Neural-network predictions for materials that may not exist:

K2BaSbH [Pc] by ML-hybrid DFT (HSE06) -> estimated bandgap energy 2.00 eV
BaSr2Ta2Ge2N8 [Pca21] by ML-DFT (r2SCAN) -> estimated bandgap energy 3.18 eV
K9Al5Tl6P10 (potassium aluminum thallium phosphide) [R-3m] by ML-DFT (r2SCAN) -> high-frequency dielectric constant ε_∞ 7.56
CdS1−xTex (x = 0.75)/CdxMg1−xTe (x = 0.5) heterojunction, pseudomorphic on CdTe(001) by ML-HSE06+SOC (remark: this method failed a lab check) -> valence-band offset (CdS0.25Te0.75 minus Cd0.5Mg0.5Te) 0.25 eV
a-Ga0.6Al0.4O1.5/4H-SiC by ML-r2SCAN with hybrid band edges (remark: a learned potential made the glass; this method failed a lab check) -> conduction-band offset (Ga0.6Al0.4O1.5 minus 4H-SiC) -0.46 eV
amorphous SiO2/HfO2 with an oxide layer of 75% Sc and 25% Ba by ML-DFT (r2SCAN) (remark: a learned potential made the glass; this method failed a lab check; the HfO2 is largely crystalline) -> threshold voltage shift -0.560 V
Bi2ZrO (bismuth zirconium oxide) [Cmmm], (110) facet by ML-RPBE -> adsorption energy of atomic hydrogen at the GGA-RPBE level 0.04 eV
bilayer of BiSe2 by ML-r2SCAN+rVV10 (remark: this method failed a lab check) -> work of adhesion (W_ad) 0.338 J/m²
intermetallic RhPt [P4/mmm], Rh diffusion via vacancies, path: the easiest by ML-r2SCAN on a learned potential's paths -> E_m 1.64 eV
AlAs1−xSbx (x = 0.25)/In0.5Al0.375Ga0.125P heterojunction, pseudomorphic on InP(001) by ML-HSE06+SOC (remark: this method failed a lab check) -> valence-band offset (AlAs0.75Sb0.25 minus In0.5Al0.375Ga0.125P) 0.33 eV
Mg2HgZnS4 (magnesium mercury zinc sulfide) [Pmn21] by ML-DFT (r2SCAN) -> static ε_r 8.9
melt-quenched amorphous Mg19Si12.5Ta8.9O45.8N13.7 by ML-hybrid DFT (HSE06) (remark: a learned potential made the glass) -> estimated band gap including tail states 4.05 eV
C18H30N8NiO10 [P-1] by ML-r2SCAN+rVV10 -> estimated bandgap energy 2.58 eV
bilayer of BiCl3 by ML-r2SCAN+rVV10 (remark: this method failed a lab check) -> work of adhesion (W_ad) 0.192 J/m²
CaSc2F8 (calcium scandium fluoride) [P21/m] by ML-DFT-PBEsol -> modulus of rigidity (G) 39.1 GPa
melt-quenched amorphous Al-B-Si-O (cation ratio Al:B:Si = 72:14:14) by ML-DFT (r2SCAN) (remark: a learned potential made the glass) -> ε_s 7.11
Rb3Ta3O6(BO3)2 [Imm2], (001) surface, from the bulk band edges by ML-hybrid DFT (HSE06) -> ionization potential (IP) 6.41 eV
Cd2Si2AsP3 [C2], (021) facet by ML-DFT (r2SCAN) -> surface formation energy 0.82 J/m²
MnCoCuGe2 (manganese cobalt copper germanide) [Pmma] by ML-DFT (r2SCAN) -> modulus of rigidity (G) 75 GPa
Mo (110) on top of LaScO3 (010) (orthorhombic perovskite structure) by ML-r2SCAN+rVV10 with HSE06 band edges -> Schottky barrier to the conduction band 2.29 eV
amorphous SiO2/HfO2 interface modified by an oxide layer of 50 at.% Cs and 50 at.% Te on a cation basis by ML-DFT (r2SCAN) (remark: a learned potential made the glass; this method failed a lab check; the HfO2 is largely crystalline) -> threshold voltage shift -1.497 V
CaRh2SnO6 (calcium rhodium tin oxide) [P4/mmm] by ML-DFT (r2SCAN) -> high-frequency dielectric constant ε_∞ 7.62
amorphous SiO2/HfO2 interface modified by an oxide layer of 50 at.% Sc and 50 at.% Ti on a cation basis by ML-DFT (r2SCAN) (remark: a learned potential made the glass; this method failed a lab check; the HfO2 is largely crystalline) -> threshold voltage shift -0.070 V
Ga2Te3 [Cc] by ML-G0W0 with spin-orbit coupling -> estimated bandgap energy 1.38 eV